Learned estimates of DFT results for real and hypothetical materials (not calculations).

We ran an ML model of a dielectric-dependent hybrid+SOC on SrZrO3/KTa0.5Nb0.5O3 on SrSnO3(001) (remark: this method failed a lab check) and found that its ΔE_v (SrZrO3 relative to KTa0.5Nb0.5O3) is -0.52 eV.
We ran an ML model of a dielectric-dependent hybrid+SOC on the interface of La0.5Y0.5ScO3 with NaNbO3 grown on La0.5Bi0.5AlO3(001) (remark: this method failed a lab check) and found that its ΔE_v (La0.5Y0.5ScO3 relative to NaNbO3) is 0.26 eV.
When the interface of β-Al0.75Ga1.25O3 with β-Al0.75In0.5Ga0.75O3 grown on β-Al0.5Ga1.5O3(001) is calculated with an ML model of a dielectric-dependent hybrid+SOC (remark: this method failed a lab check), the ΔE_v (β-Al0.75Ga1.25O3 relative to β-Al0.75In0.5Ga0.75O3) is -0.25 eV.
We ran an ML model of a dielectric-dependent hybrid+SOC on β-Al0.5Ga1.5O3/β-Al1.25Ga0.75O3 on β-Al0.25Ga1.75O3(001) (remark: this method failed a lab check) and found that its ΔE_v (β-Al0.5Ga1.5O3 relative to β-Al1.25Ga0.75O3) is 0.21 eV.
We ran an ML model of a dielectric-dependent hybrid+SOC on the interface of YAl0.25Lu0.75O3 with Ba0.5Pb0.5ZrO3 grown on SrTiO3(001) (remark: this method failed a lab check) and found that its ΔE_v (YAl0.25Lu0.75O3 relative to Ba0.5Pb0.5ZrO3) is -0.15 eV.
When the interface of β-In0.25Ga1.75O3 with β-Al1.5In0.5O3 grown on β-Al0.25In0.25Ga1.5O3(−201) is calculated with an ML model of a dielectric-dependent hybrid+SOC (remark: this method failed a lab check), the ΔE_v (β-In0.25Ga1.75O3 relative to β-Al1.5In0.5O3) is 0.22 eV.
When the interface of β-Al0.75Ga1.25O3 with β-Al1.5Ga0.5O3 grown on β-AlGaO3(010) is calculated with an ML model of a dielectric-dependent hybrid+SOC (remark: this method failed a lab check), the ΔE_v (β-Al0.75Ga1.25O3 relative to β-Al1.5Ga0.5O3) is 0.16 eV.
When the interface of SrSnO3 with BiGaO3 grown on AgTaO3(001) is calculated with an ML model of a dielectric-dependent hybrid+SOC (remark: this method failed a lab check), the ΔE_v (SrSnO3 relative to BiGaO3) is -1.65 eV.
We ran an ML model of a dielectric-dependent hybrid+SOC on the interface of Sr0.5Ca0.5TiO3 with NaSbO3 grown on LaScO3(001) (remark: this method failed a lab check) and found that its ΔE_v (Sr0.5Ca0.5TiO3 relative to NaSbO3) is 0.76 eV.
We ran an ML model of a dielectric-dependent hybrid+SOC on Ca0.5Pb0.5SnO3/PbHf0.25Ti0.75O3 on LSAT(001) (remark: this method failed a lab check) and found that its ΔE_v (Ca0.5Pb0.5SnO3 relative to PbHf0.25Ti0.75O3) is -0.26 eV.
When BaSnO3/K0.5Ag0.5NbO3 on LaInO3(001) is calculated with an ML model of a dielectric-dependent hybrid+SOC (remark: this method failed a lab check), the ΔE_v (BaSnO3 relative to K0.5Ag0.5NbO3) is -0.78 eV.
When the interface of Sr0.5Pb0.5HfO3 with BaTiO3 grown on SrTiO3(001) is calculated with an ML model of a dielectric-dependent hybrid+SOC (remark: this method failed a lab check), the ΔE_v (Sr0.5Pb0.5HfO3 relative to BaTiO3) is 0.63 eV.